Estimated by a model fitted to DFT

[estimated r²SCAN+rVV10] film of P21/m Ta2Se3 (10-1) on I4/mcm Co2B (101): separation work = 1.51 J/m2
[estimated r²SCAN+rVV10] film of Fd-3m LaPt2 (110) on Pbcm TlF (100) (remark: this method failed a lab check: work of separation): separation work = 1.13 J/m2
[estimated r²SCAN+rVV10] film of Fm-3m NaI (100) on P-3m1 SrZn2P2 (10-11): separation work = 0.28 J/m2
[estimated r²SCAN+rVV10] film of Im-3m Cr (111) on F-43m ZnSe (111)A (remark: this method failed a lab check: work of separation): separation work = 2.28 J/m2
[estimated r²SCAN+rVV10] C2/m NbTe2(10-1) on P63/mcm Mn5Ge3(10-10): separation work = 0.89 J/m2
[estimated r²SCAN+rVV10] Ag (001) deposited on Mo-terminated Mo3Si (110) (A15 structure) (remark: this method has passed no lab check, and failed one on pairs that react): ideal work of separation (W_sep) = 2.63 J/m2
[estimated r²SCAN+rVV10] film of Pm-3m ScRh3 (110) on Cmcm YGe3 (021): separation work = 3.99 J/m2
[estimated r²SCAN+rVV10] film of Fm-3m YSe (100) on P63/mmc PdTe (10-10): separation work = 1.29 J/m2